Estimated by a model fitted to DFT

{"compound": "molybdenite (MoS2)", "space_group": "P63/mmc", "system": "Be_Mo-F_S pair", "method": "ML-estimated HSE06", "binding energy when E_F lies at the conduction band's bottom [eV]": 1.27}
{"compound": "tetragonal SrTiO3", "system": "nearest-neighbour pair of substitutional Sn on the Sr site and Re on the Ti sublattice", "method": "ML-estimated HSE06", "binding energy for Re_Ti(0) + Sn_Sr(0) → Re_Ti–Sn_Sr(0) [eV]": 0.08}
{"compound": "monoclinic ZrO2", "space_group": "P21/c", "system": "Ta substituting for Zr beside Li at a Zr site", "method": "surrogate HSE06", "remark": "shallow levels aren't counted", "transition level above valence band (0/-2) [eV]": 1.51}
{"compound": "beta-Ga2O3", "space_group": "C2/m", "system": "nearest-neighbour pair of Ag occupying one Ga site and the La-on-Ga substitution", "method": "surrogate HSE06", "pair binding energy (Ag_Ga(-2) + La_Ga(0) → Ag_Ga–La_Ga(-2)) [eV]": 0.19}
{"compound": "hafnon, HfSiO4", "system": "indium atom occupying a hafnium site paired with sodium substituting for hafnium", "method": "ML-predicted HSE06", "remark": "shallow levels aren't counted", "-3/-4 charge-state transition energy above the VBM [eV]": 2.05}
{"compound": "Si", "space_group": "Fd-3m", "system": "diffusing Hf interstitials in the +2 charge state, diamond-cubic", "method": "ML-estimated r2SCAN", "rate-limiting migration barrier [eV]": 1.83}
{"compound": "4H-SiC", "system": "H_C-Na_i complex", "method": "ML-estimated HSE06", "complex binding energy with E_F at the valence band's top [eV]": 0.02}
{"compound": "beta-Si3N4", "space_group": "P63/m", "system": "complex of B on the Si site and a Fe interstitial", "method": "ML-estimated HSE06", "stabilization energy of the pair in B_Si(0) + Fe_i(+2) → B_Si–Fe_i(+2) [eV]": 2.16}
{"compound": "wurtzite ZnO", "space_group": "P63mc", "system": "interstitial F and interstitial Fe on neighbouring sites", "method": "ML-estimated HSE06", "remark": "shallow levels aren't counted", "ε(+1/0) measured down from the conduction band edge [eV]": 0.67}
{"compound": "α-quartz SiO2", "space_group": "P3221", "system": "F_O substitution next to interstitial copper", "method": "surrogate HSE06", "energy gain upon F_O(-1) + Cu_i(-1) → F_O–Cu_i(-2) [eV]": 0.07}
{"compound": "cubic BAs", "system": "first-neighbour pair formed by a single N atom replacing As and N substituting for As", "method": "ML-estimated HSE06", "remark": "shallow levels aren't counted", "transition level below conduction band (0/-1) [eV]": 0.4}
{"compound": "HfO2", "space_group": "P21/c", "system": "Ru atom at an interstitial site in the +2 charge state, monoclinic", "method": "estimated r2SCAN", "migration barrier [eV]": 3.62}
{"compound": "zinc-blende GaP", "space_group": "F-43m", "system": "complex of Y occupying one Ga site and O at a site normally held by P at nearest-neighbour separation", "method": "ML-estimated HSE06", "remark": "shallow levels aren't counted", "transition level above valence band (+1/0) [eV]": 1.32}
{"compound": "alpha-Al2O3", "system": "complex of boron at an aluminum site and lithium in place of one aluminum atom", "method": "estimated HSE06", "binding energy (positive if they attract) (Fermi level at mid-gap) [eV]": 0.32}
{"compound": "orthorhombic NiSi", "system": "Br on the Ni site paired with a Ni vacancy", "method": "estimated r2SCAN", "rate-limiting migration barrier [eV]": 2.22}
{"compound": "wurtzite GaN", "system": "substitutional Ti on the Ga sublattice beside F in place of one N atom", "method": "ML-HSE06", "binding energy (positive if they attract) (F_N(0) + Ti_Ga(+1) → F_N–Ti_Ga(+1)) [eV]": 0.53}
{"compound": "zinc-blende InP", "system": "nearest-neighbor pair of interstitial carbon and an arsenic atom occupying an indium site", "method": "ML-HSE06", "remark": "shallow levels aren't counted", "+1/0 charge-state transition energy above the VBM [eV]": 0.64}
{"compound": "MgO", "space_group": "Fm-3m", "system": "Li_Mg-Sb_Mg complex", "method": "ML-predicted HSE06", "remark": "shallow levels aren't counted", "energy of the 0/-2 transition above the valence band top [eV]": 5.88}
{"compound": "BN", "space_group": "F-43m", "system": "nearest-neighbor pair of an Y atom occupying a B site and F in place of one N atom", "method": "surrogate HSE06", "binding energy with pair and constituents neutral [eV]": 2.41}
{"compound": "diamond", "system": "Sc_C-Fe_i pair", "method": "estimated HSE06", "neutral complex dissociation energy [eV]": 4.42}
{"compound": "zinc-blende ZnSe", "system": "Fe on Zn's site next to I on Se's site", "method": "surrogate HSE06", "E_B (neutral) [eV]": 0.19}
{"compound": "anatase TiO2", "system": "nitrogen in place of one oxygen atom next to a Cu_i interstitial", "method": "estimated HSE06", "remark": "shallow levels aren't counted", "+1/0 level relative to the VBM [eV]": 2.15}
{"compound": "cuprite Cu2O", "system": "oxygen vacancy next to vanadium in an interstitial position", "method": "ML-HSE06 hybrid DFT", "binding energy (isolated defects minus complex) for Fermi energy at the valence band edge [eV]": 0.47}
{"compound": "quartz-type GeO2", "system": "1NN complex of substitutional Nb on the Ge site with one H atom in an interstitial position", "method": "ML-predicted HSE06", "complex binding energy with E_F at the host's own trapped hole's level [eV]": -0.56}
{"compound": "SnO2", "system": "+1 state of diffusing Br interstitials, rutile", "method": "ML-estimated r2SCAN", "migration barrier [eV]": 0.54}
{"compound": "zinc-blende GaAs", "space_group": "F-43m", "system": "B on Ga's site next to F on As's site", "method": "surrogate HSE06", "binding energy for all-neutral constituents [eV]": 0.47}
{"compound": "AlAs", "space_group": "F-43m", "system": "interstitial Ta diffusion, zinc-blende, charge 0", "method": "surrogate r2SCAN", "rate-limiting migration barrier [eV]": 1.72}
{"compound": "zinc-blende ZnS", "system": "Nb on Zn's site next to Te on S's site", "method": "ML-estimated HSE06", "fixed-charge binding energy for Nb_Zn(+1) + Te_S(0) → Nb_Zn–Te_S(+1) [eV]": 0.26}
{"compound": "sinoite (Si2N2O)", "system": "F at a site normally held by N next to Al substituting for Si", "method": "ML-HSE06", "remark": "shallow levels aren't counted", "ε(+1/-1) above the valence band maximum [eV]": 3.82}
{"compound": "Ir", "space_group": "Fm-3m", "system": "Au_Ir–V_Ir complex, fcc", "method": "estimated r2SCAN", "migration enthalpy [eV]": 2.47}
{"compound": "bixbyite In2O3", "system": "Ga on the In sublattice and interstitial Mn on neighbouring sites", "method": "ML-HSE06", "remark": "shallow levels aren't counted", "(+4/+3) level measured from the valence band maximum [eV]": 0.65}
{"compound": "rhombohedral LaAlO3", "system": "N_i [+1]", "method": "ML-r2SCAN", "migration enthalpy [eV]": 1.63}